Estimated by a model fitted to DFT

1. P6/mmm SrPd5(0001) on R-3c RhF3(0001): ML-estimated r2SCAN+rVV10 (remark: this method failed a lab check: work of separation) work of interfacial separation 2.6 J/m^2